# Properties predicted by machine learning

Within ML-G0W0 with spin-orbit coupling, NaTlCdSe3 (sodium thallium cadmium selenide) (space group Cm) is found to have a predicted bandgap of 1.40 eV.